formula	space group	method	result
C2H9HfNO	#62	ML-r2SCAN with spin–orbit coupling	valence-band spin-splitting energy 0.00 meV
La6CoIn2Ga	R-3	ML-r2SCAN	Weiss temperature θ_W 30 K